Surrogate-model predictions

compound & method & remark & work of separation W$_{sep}$ [J m-2] \\
\hline
I41md NbP(001) on Fmmm Rb2P3(111) & surrogate r²SCAN+rVV10 & this method failed a lab check: work of separation & 1.98 \\
Cu3Au-type NbIr$_{3}$ (100) deposited on MgCu2-type ZrW$_{2}$ (100) & surrogate r²SCAN+rVV10 & - & 6.34 \\
pyrochlore Bi$_{2}$Ru$_{2}$O$_{7}$ (111) deposited on cubic ZnS (111)A & surrogate r²SCAN+rVV10 & this method failed a lab check: work of separation & 1.3 \\
Pm-3m Ni3Ge(111) on F-43m GaSb(111)A & surrogate r²SCAN+rVV10 & this method failed a lab check: work of separation & 1.79 \\
rhombohedral Bi (01$\bar{1}$5) deposited on cubic LuRh$_{2}$ (111) & surrogate r²SCAN+rVV10 & - & 1.96 \\
cubic LaZn (100) deposited on bixbyite-type Pr$_{2}$O$_{3}$ (100) & surrogate r²SCAN+rVV10 & this method failed a lab check: work of separation & 1.63 \\
body-centered cubic Ta (111) deposited on trigonal CaMg$_{2}$Bi$_{2}$ (0001) & surrogate r²SCAN+rVV10 & this method failed a lab check: work of separation & 2.59 \\
wolframite-type InNbO$_{4}$ (110) deposited on orthorhombic Ag$_{2}$O$_{3}$ (010) & surrogate r²SCAN+rVV10 & - & 1.86 \\
hexagonal Ti$_{2}$GaC (0001) deposited on cubic CoSi (111) & surrogate r²SCAN+rVV10 & - & 5 \\
delafossite PtCoO$_{2}$ (01$\bar{1}$2) deposited on B2 ThTe (110) & surrogate r²SCAN+rVV10 & - & 2.92 \\
cubic YSb (100) deposited on cubic CoSi$_{2}$ (111) & surrogate r²SCAN+rVV10 & - & 1.61 \\
P4/mmm CoPt(101) on Fm-3m ErAs(100) & surrogate r²SCAN+rVV10 & - & 2.39 \\
tetragonal CuAl$_{2}$ (101) deposited on MAX-phase V$_{2}$GaC (0001) & surrogate r²SCAN+rVV10 & - & 4.03 \\
P63/mmc TiSe(10-10) on Cmcm ScSi(111) & surrogate r²SCAN+rVV10 & - & 1.33 \\
tetragonal Sn (100) deposited on rhombohedral Al$_{4}$C$_{3}$ (0001) & surrogate r²SCAN+rVV10 & this method failed a lab check: work of separation & 0.7 \\
body-centered cubic V (110) deposited on rhombohedral KPrO$_{2}$ (10$\bar{1}$4) & surrogate r²SCAN+rVV10 & this method failed a lab check: work of separation & 1 \\
cubic Xe (111) deposited on cubic InAs (110) & surrogate r²SCAN+rVV10 & - & 0.17 \\
β-Mn-type Mo$_{3}$Al$_{2}$C (110) deposited on orthorhombic ScAlN$_{2}$ (010) [wurtzite (10-10)] & surrogate r²SCAN+rVV10 & this method failed a lab check: work of separation & 3.08 \\
cubic TiW (110) [bcc (110)] deposited on orthorhombic Ir$_{2}$Si (010) & surrogate r²SCAN+rVV10 & - & 6.03 \\
hexagonal PtSn (10$\bar{1}$1) deposited on monoclinic Ni$_{5}$Ge$_{3}$ (110) & surrogate r²SCAN+rVV10 & - & 2.59 \\
Im-3m Na(110) on F-43m BAs(111)B & surrogate r²SCAN+rVV10 & this method failed a lab check: work of separation & 1.65 \\
Fm-3m Cu(111) on R-3c TeO3(0001) & surrogate r²SCAN+rVV10 & this method failed a lab check: work of separation & 2.91 \\
body-centered cubic Mo (110) deposited on C11b TaNi$_{2}$ (112) & surrogate r²SCAN+rVV10 & - & 5.06 \\
orthorhombic ScSi (010) deposited on orthorhombic RuAs$_{2}$ (001) & surrogate r²SCAN+rVV10 & this method failed a lab check: work of separation & 2.55 \\
cubic ZrB$_{12}$ (100) deposited on MgCu2-type YPt$_{2}$ (110) & surrogate r²SCAN+rVV10 & - & 3.43 \\
cubic GaSb (110) deposited on tetragonal CdGeAs$_{2}$ (101) & surrogate r²SCAN+rVV10 & - & 0.69 \\
Pnma LaAsTe(101) on I4/mmm Ba3In2O6(001) & surrogate r²SCAN+rVV10 & - & 0.89 \\
orthorhombic Mo$_{2}$C (101) deposited on cubic LaSe (100) & surrogate r²SCAN+rVV10 & - & 2.1 \\
monoclinic Ir$_{4}$Si$_{5}$ (10$\bar{1}$) deposited on trigonal MgI$_{2}$ (0001) & surrogate r²SCAN+rVV10 & this method failed a lab check: work of separation & 0.27 \\
Fm-3m HoS(100) on Pm-3n Nb3Au(100) & surrogate r²SCAN+rVV10 & - & 2.21 \\
tetragonal Ga$_{2}$AsP (100) [zincblende (110)] deposited on hexagonal GaN (11$\bar{2}$0) & surrogate r²SCAN+rVV10 & - & 1.47 \\
Pm-3m LaZn(110) on P63/mmc Lu(0001) & surrogate r²SCAN+rVV10 & - & 2.25 \\